Machine-learning estimates, not calculations

hexagonal VP (10-10) on top of orthorhombic Ag3Sn (001); surrogate r²SCAN+rVV10; W_sep: 1.5 J/m^2
orthorhombic BaAg2 (121) on top of hexagonal MoTe2 (0001); surrogate r²SCAN+rVV10 (remark: this method failed a lab check: work of separation); W_sep: 0.79 J/m^2